Surrogate-model predictions for possibly hypothetical materials (not calculations).

We ran ML-HSE06 hybrid DFT on a Li dopant on a Cd site in Cd₃Ag₈P₃₆Au₄ [R32] (remark: further charges may be stable) and found that its (0/−) level relative to the valence band maximum is 0.02 eV.
When the VFeZr (013) surface [Imma] is calculated with ML-r2SCAN meta-GGA, the surface energy per unit area is 2.34 J m-2.